Please note that all values here are machine-learned estimates of the indicated method's results, not actual calculations or measurements. Some random noise has been added.

For the interface segregation energy (referenced to the dopant inside the semiconductor, negative if the best interface site attracts it) of substitutional B where RhGa meets Si(001) (remark: an idealized interface), surrogate r2SCAN yields about -0.74 eV.
The short answer is that the surrogate HSE06 defect binding energy (pair and separate parts all uncharged, positive means bound) for Ga on the Ge sublattice and Nb on the Ge sublattice side by side in SiGe (F-43m) is 1.0 eV.
The surrogate r2SCAN prediction for the interfacial dopant segregation energy of amorphous Y2O3 on Si(001) with interstitial W at the interface (remark: an idealized interface; a learned potential made the glass) is about -0.05 eV.
The short answer is that the surrogate HSE06 total association energy (energy released when the vacancy and all dopants come together, all species neutral) for a single BeMg3V defect in Ge (Fd-3m) is 3.2 eV.
Going by surrogate r2SCAN, the interface segregation energy for Al at an interstitial site where Ir (fcc) meets Si(111) (remark: an idealized interface) should be about -3.0 eV.
Next is Tl(0001) on TaN-ended ε-TaN-type TaN(11-21) with a sheet density of 1.0e15 H atoms per cm² where the two meet (remark: this method has passed no lab check, and failed one on pairs that react), where surrogate r2SCAN+rVV10 puts the work of separation after relaxation at about 0.84 J/m².
Q: What is the surrogate r2SCAN energy of segregation (dopant at the optimal interface site minus dopant in the semiconductor) for an extra Zn atom between lattice sites at the MnSi/SiGe(001) interface (remark: an idealized interface)? A: -1.64 eV.
In this work, the segregation energy per dopant atom for a single Li interstitial at the amorphous Al2O3/Si(001) interface (remark: an idealized interface; a learned potential made the glass) at the surrogate r2SCAN level is -1.3 eV.
Within surrogate r2SCAN+rVV10, the relaxed work of adhesion for spinel-type MgGa2O4(001) coated with Rh(001), with an amount of B equivalent to 0.70 ML at the boundary (remark: this method failed a lab check: a work of adhesion's change between two substrates) comes to about 1.6 J/m2.
For an interface between TiCu and Si(001) containing a single As atom replacing Si (remark: an idealized interface), we find the surrogate r2SCAN segregation energy (minimum dopant energy over interface sites minus its energy within the semiconductor) to be about -0.9 eV.
The surrogate HSE06 prediction for the defect-defect binding energy of a complex of a substitutional Y atom and Zr on the Ge sublattice at nearest-neighbour separation in germanium (remark: all defects neutral) is 2.5 eV.
Surrogate HSE06 | the nearest-neighbour configuration of Sc at an interstitial site and one N atom in an interstitial position in Si (Fd-3m) | binding energy (cost of moving the two defects far apart, all species neutral) | 2.53 eV
In the case of Co(0001) deposited over 4.1e14 Mn atoms per square centimetre on wurtzite-type AlN(10-10) (remark: this method failed its lab check), the relaxed work of separation (impurity left on the energetically preferred surface) from surrogate r2SCAN+rVV10 is about 2.3 J/m2.
